Rough figures, taken from calculations and perturbed at random

| Crystal | Space group | System | Functional | Remark | Result |
|---|---|---|---|---|---|
| diamond cubic Si | Fd-3m | Bi on Si's site next to interstitial F | approximate DFT-HSE06 | - | transition level above valence band (+2/0) 0.46 eV |
| wurtzite AlN | No. 186 | Sc$_\text{Al}$-V$_\text{N}$ | approximate DFT-HSE06 | at or just beyond a band edge in HSE06 | transition level above valence band (-2/-3) 6.01 eV |
| corundum (Al$_2$O$_3$) | - | C$_\text{O}$-Hf$_\text{Al}$ | approximate DFT-HSE06 | C_O–Hf_Al(+5) may not be converged; C_O–Hf_Al(+4) may not be converged; the host may rearrange around C_O–Hf_Al(+4); the host may rearrange around C_O–Hf_Al(+5) | transition level above valence band (+5/+4) 1.76 eV |
| α-quartz SiO$_2$ | No. 154 | B$_\text{Si}$-B$_\text{Si}$ | approximate DFT-HSE06 | the host may rearrange around B_Si–B_Si(0) | transition level above valence band (0/-1) 3.42 eV |